At the ML-r²SCAN+rVV10 level, Au(001) on Ta-ended Ta2AlC(0001) (211 MAX structure) (remark: this method failed a lab check) shows a work of separation of 4.37 J/m^2. According to ML-r²SCAN+rVV10, the Sb(0001)/VSi-terminated V$_3$Si(001) interface (remark: this method failed a lab check) has a work of separation of 1.91 J/m^2. At the ML-r²SCAN+rVV10 level, Fe(110) on B-ended VB2(0001) (aluminium diboride structure) (remark: this method failed a lab check) shows a work of separation of 5.05 J/m^2. At the ML-r²SCAN+rVV10 level, the CuZn(110)/PtCoO$_2$(01$\bar{1}$2) interface (remark: this method failed a lab check) shows a work of separation of 2.13 J/m^2. At the ML-r²SCAN+rVV10 level, the Ni(111)/HfGeO$_4$(112) interface (remark: this method failed a lab check) shows a work of separation of 1.90 J/m^2. At the ML-r²SCAN+rVV10 level, the TiN(001)/polar orthorhombic hafnia-structured HfO$_2$(100) interface (remark: this method failed a lab check) shows a work of separation of 1.60 J/m^2. At the ML-r²SCAN+rVV10 level, the Mo(110)/ZnTiO$_3$(10$\bar{1}$4) interface (remark: this method failed a lab check) shows a work of separation of 2.09 J/m^2. According to ML-r²SCAN+rVV10, the Pd(111)/NiGe(210) interface (remark: this method failed a lab check) has a work of separation of 3.21 J/m^2.